formula, symmetry, method, logarithmic volume derivative of the magnetic moment
BaCu(CO3)F2, #176, ML-r2SCAN, 0.02